# A fitted model's guesses for possibly hypothetical materials (not calculations)

orthorhombic Zn₃CuNi₁₅Ru₅ [Pmm2] was studied in ML-DFT-r2SCAN, where its reflectance at a wavelength of 550 nm equals 67.4 %. GeI2 [P-3m1] was studied in ML-r2SCAN and r2SCAN+rVV10, where its ε0 − ε∞ equals 33.4. triclinic Cs₂MnBiPtS₂I₅ [P1] was studied in ML-r2SCAN+rVV10, where its formation enthalpy with spin-orbit coupling equals -0.90 eV atom⁻¹. Within ML-r2SCAN+rVV10 with HSE06 band edges, F-43m AlP(100) on Pnna GeAsSe(001) is found to have a conduction band offset (AlP relative to GeAsSe) of 0.50 eV.